These notes report only estimates from a machine-learned model of what the named methods would give, not calculations or measurements. Some random noise has been added.

ML-predicted HSE06 puts the E_b (positive if bound) for neutral defects for a Pd–P defect pair (Pd_Si–P_Ge) in zinc blende SiGe (ordered arrangement of the alloy atoms) at 2.0 eV.
Evaluating the segregation energy per atom (most stable interface position minus a position inside the semiconductor) for an interstitial F atom located at the Si(111)/VIr boundary (remark: an idealized interface) with ML-predicted r²SCAN gives -1.3 eV.
In ML-predicted HSE06, the pair binding energy (neutral defects, > 0 is attractive) associated with interstitial Au next to interstitial Mo in rhombohedral LaAlO3 (R-3c) is about 3.3 eV.
In the case of Sn<sub>Si</sub>-Ag<sub>i</sub> in 3C-silicon carbide, the binding energy for neutral pair from neutral constituents (energy cost of separating the pair) from ML-predicted HSE06 is 0.9 eV.
Result for an extra Pt atom between lattice sites at the junction of Ta and SiGe(110) (remark: an idealized interface), ML-predicted r²SCAN level, solute segregation energy (energy with the dopant at its preferred interface site less that with it in the semiconductor): -2.48 eV.
Note on P substituting for Si at the interface of Si(110) with an overlayer of RhSi (FeSi type) (remark: an idealized interface): segregation energy (negative when the best interface site is more stable than a site inside the semiconductor) with ML-predicted r²SCAN is -0.93 eV.
The ML-predicted r²SCAN value of the interfacial segregation energy for C occupying one Si site at the Si(111) face beneath a layer of Os (remark: an idealized interface) is -1.1 eV.
Our ML-predicted r²SCAN estimate of the work of adhesion (energy per area to part the interface into relaxed surfaces, leaving the impurity where the energy is lower) for Ag(001) on W-terminated WC(0001) with 8.0 atoms of O per square nanometre trapped beneath the film (remark: not checked against measurements) is 0.7 J m⁻².
The ML-predicted r²SCAN prediction for the interfacial segregation energy of a single W interstitial at the interface between Os and Si(001) (remark: an idealized interface) is -2.8 eV.
Based on ML-predicted r²SCAN, the film-substrate work of separation (including relaxation, with the impurity remaining on the surface where it is more stable) for polar orthorhombic hafnia-type ZrO₂(100) coated with Rh(001), with B at 1/2 monolayer coverage at the boundary (remark: not checked against measurements) is estimated at about 1.0 J m⁻².
For the (Hf_Si + Zn_Si) complex in zinc blende SiGe (an ordered alloy), the ML-predicted HSE06 E_bind (neutral defects, energy cost of separating the pair) is 0.5 eV.
Checked the ML-predicted HSE06 binding energy (positive if they attract) (between neutral defects) for a Cl–Ru defect pair (Cl$_{\mathrm{i}}$–Ru$_{\mathrm{i}}$) in wurtzite aluminum nitride and got about 2.47 eV.
In the ML-predicted r²SCAN description of Pt(001) on Re-terminated ReB₂(0001) with Si impurities at 2.3e14 cm⁻² where the two meet (remark: not checked against measurements), the relaxed separation work is 5.07 J m⁻².
Checked the ML-predicted r²SCAN best-site segregation energy (interface minus semiconductor interior) for an interface between ErAs and Ge(110) containing Ti at an interstitial site (remark: an idealized interface) and got -2.3 eV.
